Machine-learning estimates, not calculations

- Fd-3m LuRh2(110) on R-3m B6P(10-11): surrogate r2SCAN+rVV10 (remark: this method failed a lab check: work of separation) ideal work of separation 4.57 J/m^2